Caption: N3Au unit cell. ML-estimated index of refraction: 2.53.